crystal & space group & method & remark & result \\
\hline
LiCa$_3$FeO$_6$ & R$\bar{3}$c & ML-r2SCAN+U+rVV10, with HSE06's ε∞ & - & static dielectric constant ε$_0$ 16.2 \\
Ba12Pd6Zn & Im-3 & ML-r²SCAN & - & formation enthalpy -0.39 eV/atom \\
amorphous magnesium boron silicon oxynitride (B/(Mg+B+Si) = 0.14, Si/(Mg+B+Si) = 0.13, N/(N+O) = 0.27) & - & ML-r2SCAN+rVV10 & a learned potential made the glass & ΔE$_{form}$ -2.35 eV/atom \\
rhombohedral CuGaO$_2$(01$\bar{1}$2)/NaCl-type LiH(100) interface & - & ML-r2SCAN+rVV10 with HSE06 band edges & - & hole barrier from CuGaO$_2$ into LiH 0.63 eV \\